Estimates, from a fitted model

# ML-estimated band gap [eV]; ML-estimated enthalpy of formation [eV per atom]; ML-estimated heat conductivity [W/(m K)]; ML-estimated Debye temperature [K]
Ta2Ga2PbO9 | 3.84 -2.5 1.62 360
CrPbO3.8S0.2 (P2_1/c, monoclinic) | 2.16 -1.7 1.32 260
Cd0.99Hg0.01Te | 1.40 -0.50 3.62 160
K2HgGeBr6 | 2.40 -1.2 0.376 130
Au2ReO5 (I4/m) | 2.17 -0.79 2.34 150
Ca0.205Gd0.793Te0.97O3.03 | 3.98 -2.4 1.41 310
Zn0.04Cd0.96GeP2 | 1.75 -0.18 8.8 340
MgSc2S4O16 | 6.01 -2.3 3.63 470